# Properties predicted by machine learning for materials that may not exist

According to ML-r2SCAN, quasi-harmonic to first order, Na$_{3}$V(SO$_{4}$)$_{3}$ in R$\bar{3}$, no. 148 has a mean linear thermal expansion coefficient at room temperature from r2SCAN of 20.5 10⁻⁶/K.

At the ML-r2SCAN, quasi-harmonic to first order level, Au$_{3}$Sn$_{4}$ in C2/m, no. 12 shows a mean linear thermal expansion coefficient at room temperature from r2SCAN of 16.8 10⁻⁶/K.

At the ML-r2SCAN, quasi-harmonic to first order level, CaCo$_{2}$O$_{4}$ in P2/m, no. 10 shows a mean linear thermal expansion coefficient at room temperature from r2SCAN of 7.4 10⁻⁶/K.

According to ML-r2SCAN, quasi-harmonic to first order, Co$_{7}$Pt in Fmm2, no. 42 has a mean linear thermal expansion coefficient at room temperature from r2SCAN of 11.6 10⁻⁶/K.

At the ML-r2SCAN level, Zr$_{2}$Se$_{3}$S$_{3}$ in C2/c, no. 15 shows an α$_{V}$/3 at room temperature of 11.3 10⁻⁶/K.

At the ML-r2SCAN, quasi-harmonic to first order level, Er$_{4}$Hf$_{6}$Mg$_{2}$Zr$_{6}$Pd$_{15}$ in C2/m, no. 12 shows a mean linear thermal expansion coefficient at room temperature from r2SCAN of 10.0 10⁻⁶/K.

At the ML-r2SCAN, quasi-harmonic to first order level, Al$_{2}$GeS$_{4}$ in P$\bar{3}$m1, no. 164 shows a mean linear thermal expansion coefficient at room temperature from r2SCAN of 14.4 10⁻⁶/K.

At the ML-r2SCAN level, TiTa in Fd$\bar{3}$m, no. 227 shows an α$_{V}$/3 at room temperature of 7.0 10⁻⁶/K.

According to ML-r2SCAN, quasi-harmonic to first order, KMgYWO$_{6}$ in P2$_{1}$, no. 4 has a mean linear thermal expansion coefficient at room temperature from r2SCAN of 10.5 10⁻⁶/K.

At the ML-r2SCAN, quasi-harmonic to first order level, Ir$_{2}$ZnSi$_{2}$ in P$\bar{3}$m1, no. 164 shows a mean linear thermal expansion coefficient at room temperature from r2SCAN of 9.1 10⁻⁶/K.

According to ML-r2SCAN, quasi-harmonic to first order, Pt$_{2}$B in I4/mmm, no. 139 has a mean linear thermal expansion coefficient at room temperature from r2SCAN of 8.2 10⁻⁶/K.

According to ML-r2SCAN, Nb4N5 in I4/m has an α$_{V}$/3 at room temperature of 6.6 10⁻⁶/K.